# Surrogate-model predictions for real and hypothetical materials (not calculations)

With ML-r2SCAN, we obtain for ScGeTe3 (R-3) a magnetic moment of 0.000 μB per atom.
Calculations on BaZn4GaCo2Au5 (P4/mmm) with ML-r2SCAN yield a magnetic moment of 0.000 μB per atom.